Surrogate-model predictions

| Compound | Space group | Case | Theory | Migration barrier [eV] |
|---|---|---|---|---|
| O2Zr | P21/c | diffusion of interstitial vanadium, monoclinic, q = +2 | estimated r²SCAN | 2.78 |
| O2Si | P3221 | phosphorus–vacancy pair moving on the oxygen sublattice, α-quartz, q = +1 | ML-estimated HSE06 | 4.01 |